Estimates, from a fitted model

# ML-estimated thermal conductivity λ [W/mK]
As4Pb9Se15, 0.58
K2ZrMoO6, 5.2
InSnTe$_3$, 0.56
BiGdOSe$_2$, 1.47
Cu$_3$NbS$_{3.5}$Se$_{0.5}$, 2.84
CoPSe$_3$, 5.2
CdSbTi, 5.8
AgFe$_2$Se$_3$, 2.49
Fe$_4$P$_{12}$Sr [No. 204], 8.9
NaO$_8$S$_2$Y [No. 2], 2.61
GaSiTe$_3$, 1.06
AsBSn$_2$ [No. 122], 17.0
Cd$_{0.6}$Mg$_{2.4}$Sb$_2$, 1.57
Si$_{0.06}$Re$_{0.94}$Cl$_4$ [No. 13], 1.65
F$_{15}$LaZr$_3$, 2.16
Hf$_{0.2}$Zr$_{0.8}$W$_2$O$_8$, 3.84